Calculated results with some random noise added

Calculations on the Nb_Hf-Sr_Hf complex in monoclinic HfO2 with approximate HSE06 (remark: the host may rearrange around Nb_Hf–Sr_Hf(+2); a lower state of Nb_Hf–Sr_Hf(+2) may be missing; the host may rearrange around Sr_Hf(+1)) yield an energy released by the reaction Nb_Hf(+1) + Sr_Hf(+1) → Nb_Hf–Sr_Hf(+2) of 0.04 eV.

Calculations on the 1NN complex of the F-on-O substitution with a single Ca atom replacing Ga in β-Ga2O3 with approximate HSE06 yield a binding energy (attraction positive) for Ca_Ga(-1) + F_O(+1) → Ca_Ga–F_O(0) of 0.6 eV.

With approximate HSE06, we obtain for scandium substituting for aluminum next to a vacancy on the aluminum site in wurtzite AlN (P63mc) (remark: Sc_Al–v_Al can rearrange into a lower defect; v_Al can rearrange into a lower defect) a complex binding energy for total charge -2 of 0.38 eV.

Calculations on a vacant carbon site beside a vacancy on the carbon site in C (Fd-3m) with approximate HSE06 yield an energy released by the reaction v_C(-1) + v_C(-1) → v_C–v_C(-2) of 2.75 eV.

Calculations on Si at a site normally held by C immediately neighbouring Sc substituting for Si in 4H-SiC with approximate HSE06 (remark: Sc_Si–Si_C(+4) may not be converged) yield a charge-conserving binding energy for Sc_Si(0) + Si_C(+1) + 3 h⁺ → Sc_Si–Si_C(+4) of 3.56 eV.

With approximate HSE06, we obtain for a complex of B on the Ga site and interstitial Ga in wurtzite GaN a binding energy of the neutral pair of 3.51 eV.

With approximate HSE06, we obtain for a vacant Cu site and a vacancy left by a missing O atom on neighbouring sites in Cu2O (Pn-3m) (remark: the host may rearrange around v_Cu(0)) an association energy for v_Cu(0) + v_O(0) → v_Cu–v_O(0) of 0.11 eV.

With approximate HSE06, we obtain for the nearest-neighbour configuration of a single Ge atom replacing Al and a single O interstitial in α-Al2O3 (R-3c) a charge-neutral pair binding energy of 1.66 eV.

Calculations on N at a Te site beside substitutional Al on the Zn sublattice in sphalerite ZnTe with approximate HSE06 yield a binding energy of the pair in charge state 0 of 0.96 eV.

With approximate HSE06, we obtain for B on Ga's site next to N on As's site in zinc-blende GaAs (F-43m) (remark: B_Ga–N_As(-2) has rearranged away from the named sites) a binding energy for E_F pinned at the conduction band's bottom of 0.3 eV.

With approximate HSE06, we obtain for a nearest-neighbor pair of a hydrogen atom at an interstitial site and a hydrogen interstitial in wurtzite BeO (P63mc) a binding energy of the neutral pair of 4.17 eV.

Calculations on Si substituting for In beside a Ge_In substitution in bixbyite In2O3 with approximate HSE06 yield a fixed-charge binding energy for Ge_In(+1) + Si_In(+1) → Ge_In–Si_In(+2) of 0.23 eV.

Calculations on a complex of beryllium at a boron site and carbon in place of one boron atom in h-BN (P63/mmc) with approximate HSE06 yield a binding energy in the neutral charge state of 4.05 eV.

Calculations on Hf on Ge's site next to interstitial H in quartz-type GeO2 with approximate HSE06 (remark: the host may rearrange around Hf_Ge–H_i(-1); the host may rearrange around H_i(-1)) yield a pair binding energy for a Fermi level at the conduction band's bottom of 0.84 eV.

With approximate HSE06, we obtain for magnesium in place of one gallium atom next to magnesium substituting for gallium in zinc-blende GaP (F-43m) a binding energy of the -1 complex of 0.14 eV.

With approximate HSE06, we obtain for a F atom occupying an O site next to a H atom at an interstitial site in Hf0.5Zr0.5O2 in hafnia's polar orthorhombic form, with Hf and Zr in alternate (001) planes an association energy for F_O(-1) + H_i(-1) → F_O–H_i(-2) of 0.62 eV.